# Surrogate-model predictions for known or invented materials

Calculations on tetragonal Al2SeO2 [I4_1md, No. 109] with ML-r2SCAN shifted to the HSE06 gap yield a photon energy at which the direct absorption coefficient reaches 1 μm⁻¹ of 4.6 eV.
Calculations on tetragonal LaRu4B4 [I4_1/acd, No. 142] with ML-DFT (r2SCAN) yield an imaginary part of the interband dielectric function at 0.75 eV of 25.